# Values estimated by a neural network for real and hypothetical materials (not first-principles results)

a-Ho$_{0.9}$Mg$_{0.1}$O$_{1.45}$ on top of GaN by ML-r2SCAN with hybrid band edges (remark: a learned potential made the glass; this method failed a lab check; 4f levels left out) => electron injection barrier 1.3 eV
Pbcn Rh2O3(100) on C2/m As2Te3(001) by ML-r2SCAN+rVV10 (remark: this method failed a lab check) => work of interfacial separation 1.7 J m⁻²
AuInTe$_{2}$ (I$\bar{4}$2m) by ML-r2SCAN+rVV10 (remark: without LO-TO splitting) => highest-frequency Γ mode without LO–TO splitting 193 cm⁻¹
Cu$_{2}$ZnGeTe$_{2}$S$_{2}$ (C2) by ML-r2SCAN+rVV10 => isotropic average of the lattice thermal conductivity tensor at room temperature without isotopic disorder (phonon Boltzmann equation, r2SCAN meta-GGA) 7 W/(m K)
RbGaSnF6 (P3) by ML-r2SCAN => electron effective mass m* 1.0 m0
Ba$_{4}$MnN$_{4}$ (P$\bar{1}$) by ML-HSE06 => predicted bandgap 0.2 eV
(11$\bar{1}$) CsSbO$_{2}$ surface (C2/c), from the bulk band edges by ML-HSE06 => valence band maximum below the vacuum level 4.6 eV
La-Si-Y-O-N glass (cation ratio La:Si:Y = 47:36:17, N/(N+O) = 0.4) by ML-r2SCAN (remark: a learned potential made the glass) => formation energy -2.6 eV per atom